Estimates for ideal, clean interfaces

{"formula": "fcc Pd(100) on a rhombohedral YOF(0001) substrate", "xc": "ML-r2SCAN+rVV10", "remark": "this method failed a lab check: work of separation", "work of separation [J/m²]": 0.54}
{"formula": "orthorhombic Cr₃C₂(001) on a tetragonal Sr₂TiO₄(001) substrate", "xc": "ML-r2SCAN+rVV10", "remark": "this method failed a lab check: work of separation", "work of separation [J/m²]": 1.34}
{"formula": "monoclinic Co₂Al₉(001) on a tetragonal CoPt(001) substrate", "xc": "ML-r2SCAN+rVV10", "work of separation [J/m²]": 5.77}
{"formula": "hexagonal TiB₂(101̄1) on a tetragonal MgF₂(101) substrate", "xc": "ML-r2SCAN+rVV10", "remark": "this method failed a lab check: work of separation", "work of separation [J/m²]": 0.95}
{"formula": "tetragonal MoSi₂(101) on an α-Ti₃SiC₂(0001) substrate", "xc": "ML-r2SCAN+rVV10", "work of separation [J/m²]": 4.28}
{"formula": "MgAl₂O₄(001) (spinel structure)/Ni(001) interface", "xc": "ML-r2SCAN+rVV10", "remark": "this method failed a lab check: a work of adhesion's change between two substrates", "work of separation [J/m²]": 1.2}
{"formula": "fcc Cu(111) on a cubic RuAl(110) substrate", "xc": "ML-r2SCAN+rVV10", "work of separation [J/m²]": 3.7}
{"formula": "P63/mmc Pt2Si3(10-10) on R-3m NaErS2(10-14)", "xc": "ML-r2SCAN+rVV10", "remark": "this method failed a lab check: work of separation", "work of separation [J/m²]": 0.94}
{"formula": "I4/mcm Mo5Ge3(101) on P42/mnm MoO2(101)", "xc": "ML-r2SCAN+rVV10", "work of separation [J/m²]": 2.76}
{"formula": "hexagonal LaCu₂(0001) on an orthorhombic Cu₂SnTe₃(101) substrate", "xc": "ML-r2SCAN+rVV10", "work of separation [J/m²]": 1.69}
{"formula": "Pm-3m TmAu(110) on I222 Ag2BaSnSe4(001)", "xc": "ML-r2SCAN+rVV10", "remark": "this method failed a lab check: work of separation", "work of separation [J/m²]": 1.67}
{"formula": "orthorhombic FeB(001) on a perovskite NdScO₃(001) substrate", "xc": "ML-r2SCAN+rVV10", "remark": "this method failed a lab check: work of separation", "work of separation [J/m²]": 1.69}
{"formula": "MoSi2-type TaNi₂(001) on a cubic AlAs(110) substrate", "xc": "ML-r2SCAN+rVV10", "remark": "this method failed a lab check: work of separation", "work of separation [J/m²]": 2.84}
{"formula": "hexagonal Ta₄AlC₃(0001) on a cubic CdTe(111)A substrate", "xc": "ML-r2SCAN+rVV10", "remark": "this method failed a lab check: work of separation", "work of separation [J/m²]": 2.04}
{"formula": "Al3Sc(111) on Li3PO4(110) (lithiophosphate structure)", "xc": "ML-r2SCAN+rVV10", "remark": "this method failed a lab check: a work of adhesion's change between two substrates", "work of separation [J/m²]": 0.61}
{"formula": "I4/mmm TiAl3(001) on Pm-3m TmIn3(110)", "xc": "ML-r2SCAN+rVV10", "work of separation [J/m²]": 2.21}
{"formula": "hexagonal Ta₂AlC(0001) on a pyrite-type PdSb₂(111) substrate", "xc": "ML-r2SCAN+rVV10", "work of separation [J/m²]": 3.46}
{"formula": "I-4 Cu2ZnSnS4(100) on Pm-3m PbTiO3(100)", "xc": "ML-r2SCAN+rVV10", "work of separation [J/m²]": 0.41}
{"formula": "CeO₂(111) (fluorite structure)/TiAl(101) interface", "xc": "ML-r2SCAN+rVV10", "remark": "this method failed a lab check: a work of adhesion's change between two substrates", "work of separation [J/m²]": 2.75}
{"formula": "Pm-3m RbHgF3(100) on P4/nmm BaHI(001)", "xc": "ML-r2SCAN+rVV10", "work of separation [J/m²]": 0.83}
{"formula": "bcc Na(100) on a rhombohedral Bi(011̄2) substrate", "xc": "ML-r2SCAN+rVV10", "work of separation [J/m²]": 0.82}
{"formula": "R-3m CaUO4(01-12) on Cmc21 BaMgF4(010)", "xc": "ML-r2SCAN+rVV10", "work of separation [J/m²]": 0.42}
{"formula": "cubic Ca(110) on a hexagonal ZrB₂(101̄1) substrate", "xc": "ML-r2SCAN+rVV10", "work of separation [J/m²]": 1.96}
{"formula": "R3m MoS2(0001) on R-3c LaAlO3(01-12)", "xc": "ML-r2SCAN+rVV10", "work of separation [J/m²]": 0.45}